Machine-learning estimates, not calculations

ML-predicted HSE06 predicts that the Lu_Hf-V_Hf complex in monoclinic HfO2 has a defect-pair binding energy for Lu_Hf(-1) + v_Hf(+1) → Lu_Hf–v_Hf(0) of 0.6 eV.
estimated HSE06 predicts that Si on O's site next to Sn on Al's site in θ-Al2O3 (C2/m) has a binding energy of the -1 complex of 2.74 eV.